Machine-learning estimates, not calculations

{"compound": "Pt3Sn(111) on Li-ended LiAlO2(101) (γ-LiAlO2 structure)", "method": "ML-predicted r2SCAN+rVV10", "remark": "this method failed a lab check: a work of adhesion's change between two substrates", "W_sep [J m⁻²]": 0.76}
{"compound": "P63/mmc NiSb(10-11) on P6/mmm YSi2(10-10)", "method": "ML-predicted r2SCAN+rVV10", "W_sep [J m⁻²]": 2.63}
{"compound": "Fm-3m TaC(100) on a Fdd2 Ba3P4(100) substrate", "method": "ML-predicted r2SCAN+rVV10", "remark": "this method failed a lab check: work of separation", "W_sep [J m⁻²]": 0.96}
{"compound": "Imma BaPbO3(001) on Fm-3m Rb2Te(110)", "method": "ML-predicted r2SCAN+rVV10", "W_sep [J m⁻²]": 1.09}
{"compound": "P63/mcm Nb5N6(0001) on a P63/mmc LiNbO2(0001) substrate", "method": "ML-predicted r2SCAN+rVV10", "remark": "this method failed a lab check: work of separation", "W_sep [J m⁻²]": 3.05}
{"compound": "Fm-3m Au(100) on a R-3m NaErS2(10-14) substrate", "method": "ML-predicted r2SCAN+rVV10", "remark": "this method failed a lab check: work of separation", "W_sep [J m⁻²]": 0.96}
{"compound": "Mo5Si3(101)/Au(111) interface", "method": "ML-predicted r2SCAN+rVV10", "remark": "this method has passed no lab check, and failed one on pairs that react", "W_sep [J m⁻²]": 2.74}
{"compound": "P63/mmc Ti3AlC2(0001) on an I41/amd WB(001) substrate", "method": "ML-predicted r2SCAN+rVV10", "W_sep [J m⁻²]": 5.3}
{"compound": "I4/mmm NbGa3(001) on a Pm-3m NdCd(110) substrate", "method": "ML-predicted r2SCAN+rVV10", "W_sep [J m⁻²]": 2.36}
{"compound": "P-3m1 MgBe2N2(0001) on a Pnma TlAgTe(001) substrate", "method": "ML-predicted r2SCAN+rVV10", "W_sep [J m⁻²]": 0.26}
{"compound": "I4/mmm TiGa3(112) on a R-3 ZnTiO3(10-14) substrate", "method": "ML-predicted r2SCAN+rVV10", "remark": "this method failed a lab check: work of separation", "W_sep [J m⁻²]": 1.19}
{"compound": "Pnma SrRuO3(010) on a Pm-3m HoHg(100) substrate", "method": "ML-predicted r2SCAN+rVV10", "W_sep [J m⁻²]": 5.08}
{"compound": "C2/c Ta6S(10-1) on R-3c LaAlO3(10-14)", "method": "ML-predicted r2SCAN+rVV10", "remark": "this method failed a lab check: work of separation", "W_sep [J m⁻²]": 1.97}
{"compound": "Pnma SrRuO3(010) on Fm-3m SrPo(100)", "method": "ML-predicted r2SCAN+rVV10", "remark": "this method failed a lab check: work of separation", "W_sep [J m⁻²]": 1.24}
{"compound": "P-4m2 AlInAs2(112) [zincblende (110)] on Fd-3m ZnRh2O4(110)", "method": "ML-predicted r2SCAN+rVV10", "W_sep [J m⁻²]": 2.81}
{"compound": "Cmcm ZrSi2(001) on a P42/mnm RuO2(100) substrate", "method": "ML-predicted r2SCAN+rVV10", "W_sep [J m⁻²]": 4.14}
{"compound": "Pm-3m TmIn3(110) on Cmcm Pd3Te2(010)", "method": "ML-predicted r2SCAN+rVV10", "W_sep [J m⁻²]": 2.3}
{"compound": "I4/mmm ZrH2(101) on a P63/mmc Cr2AlC(10-10) substrate", "method": "ML-predicted r2SCAN+rVV10", "W_sep [J m⁻²]": 1.78}
{"compound": "Pm-3n W(100) on an Ia-3 AgSbF6(100) substrate", "method": "ML-predicted r2SCAN+rVV10", "remark": "this method failed a lab check: work of separation", "W_sep [J m⁻²]": 2.4}
{"compound": "Cmcm ZrSi2(001) on a P4/mmm FePt(001) substrate", "method": "ML-predicted r2SCAN+rVV10", "W_sep [J m⁻²]": 4.32}
{"compound": "C2/m NbTe2(10-1) on a Fm-3m Co(111) substrate", "method": "ML-predicted r2SCAN+rVV10", "W_sep [J m⁻²]": 1.48}
{"compound": "Pnma HfSi(210) on P4/mmm Ca3BN3(110)", "method": "ML-predicted r2SCAN+rVV10", "remark": "this method failed a lab check: work of separation", "W_sep [J m⁻²]": 1.35}
{"compound": "Pm-3m YPt3(100) on Cmcm HfGe2(010)", "method": "ML-predicted r2SCAN+rVV10", "W_sep [J m⁻²]": 4.07}
{"compound": "C2/m Zn2V2O7(110) on a Pnma CaH2(001) substrate", "method": "ML-predicted r2SCAN+rVV10", "W_sep [J m⁻²]": 0.95}
{"compound": "I41/amd Mo2N(001) on a P4/mmm K2PdCl4(001) substrate", "method": "ML-predicted r2SCAN+rVV10", "remark": "this method failed a lab check: work of separation", "W_sep [J m⁻²]": 1.3}
{"compound": "Fm-3m NbC(100) on a Pm-3n Cr3Si(100) substrate", "method": "ML-predicted r2SCAN+rVV10", "W_sep [J m⁻²]": 3.78}
{"compound": "Cmcm ScGe(111) on an Immm Sr2PdO3(001) substrate", "method": "ML-predicted r2SCAN+rVV10", "remark": "this method failed a lab check: work of separation", "W_sep [J m⁻²]": 0.88}
{"compound": "Cmcm NbB(010) on a Pnma SrH2(011) substrate", "method": "ML-predicted r2SCAN+rVV10", "remark": "this method failed a lab check: work of separation", "W_sep [J m⁻²]": 1.89}
{"compound": "P63/mmc AlTi4N3(0001) on R-3c Ga2O3(01-12)", "method": "ML-predicted r2SCAN+rVV10", "remark": "this method failed a lab check: work of separation", "W_sep [J m⁻²]": 4.12}
{"compound": "Fm-3m Cu(100) on Pbcn Mo2C(010)", "method": "ML-predicted r2SCAN+rVV10", "W_sep [J m⁻²]": 3.5}
{"compound": "P4/mmm BaNb7O9(001) on a P63/mmc Co(10-10) substrate", "method": "ML-predicted r2SCAN+rVV10", "W_sep [J m⁻²]": 2.09}
{"compound": "Cmcm YGe(001) on a Pm-3m NbO(100) substrate", "method": "ML-predicted r2SCAN+rVV10", "W_sep [J m⁻²]": 2.48}